# Surrogate-model predictions for real and hypothetical materials

TmNi4B [P6/mmm] was studied in ML-DFT-r2SCAN (remark: 4f levels left out), where its predicted band gap equals 0.00 eV.
AcNbO₄ [P-1, triclinic] was studied in ML-DFT-r2SCAN (remark: without LO-TO splitting), where its top optical phonon equals 834 cm⁻¹.
the zinc blende-type boron nitride (110)/palladium (111) interface was studied in ML-r2SCAN+rVV10 (remark: this method failed a lab check), where its work of separation equals 1.73 J/m².
Within ML-DFT-r2SCAN, P₄S₁₀ [Cc, monoclinic] is found to have an electronic permittivity by r2SCAN of 4.44.